{"compound": "P63/mmc Ru(0001) on a P4/nmm Ba2OTe(001) substrate", "method": "ML-r2SCAN+rVV10", "remark": "this method failed a lab check", "work of separation [J/m²]": 1.07}